A fitted model's guesses for materials that may not exist (not simulated directly):

[ML-DFT (PBEsol)] MoIr2 (space group Immm): electron-phonon resistivity at 300 K = 11.0 μΩ-cm
[ML-r²SCAN+rVV10 with HSE06 band edges] P4/nmm ZrSiSe(001) on R-3m NaHF2(01-12) (remark: this method failed a lab check): n-type SBH = 4.16 eV
[ML-r2SCAN meta-GGA] Mg2RuO4 (100) (space group Pnma), from the bulk band edges: ionization energy = 4.20 eV
[ML-HSE06 hybrid DFT] K4Ta2S11 (101) (space group P-1), from the bulk band edges: ionization energy = 4.96 eV
[ML-r2SCAN meta-GGA] amorphous B78Mg13Zr9 oxide (remark: a learned potential made the glass): ε(0) = 5.56
[an ML model of a dielectric-dependent hybrid+SOC] junction between β-(Al0.375Ga0.625)2O3 and β-AlIn0.5Ga0.5O3, (010) orientation, at the in-plane lattice constant of β-Ga2O3 (remark: this method failed a lab check): VBO (β-Al0.75Ga1.25O3 relative to β-AlIn0.5Ga0.5O3) = 0.07 eV
[ML-r²SCAN+rVV10 with HSE06 band edges] 1L-ZrSe2 on a W (100) electrode (remark: this method failed a lab check): n-type SBH = 0.36 eV
[ML-r2SCAN meta-GGA] La (space group Im-3m), dilute Sc solute: heat of solution with respect to the pure elemental solute = 0.45 eV
[ML-revTPSS] Mn2Ni6GaGe (space group R-3m): estimated energy band gap = 0.00 eV
[ML-r²SCAN with HSE06 band edges] FeTe2 (space group Pnnm), N on Te's site, in the growth that favours it most (remark: further charges may be stable): formation energy (EF = Eg/2) = 4.48 eV
[ML-DD-RSH-CAM] La2O3 (space group Ia-3), interstitial O (remark: further charges may be stable): (+/0) charge transition level above the VBM = 1.37 eV
[ML-r2SCAN meta-GGA] Er2PtTa3 (space group P63/mmc): plasma energy = 2.99 eV
[ML-r2SCAN meta-GGA] β-Ga2O3 (001) contacted by Fe3Si: interface energy E_int = 2.34 J/m2
[ML-r²SCAN+rVV10] BaSO4 (100)–Mo (110) interface (remark: this method failed a lab check): separation work = 0.73 J/m2
[ML-r²SCAN+rVV10] CsSb6SeS10 (space group P-1), T = 300 K: phonon thermal conductivity of the isotopically pure crystal = 0.68 W m⁻¹ K⁻¹
[ML-r2SCAN meta-GGA] Au10Al2Bi (space group C2/m): plasma energy = 4.98 eV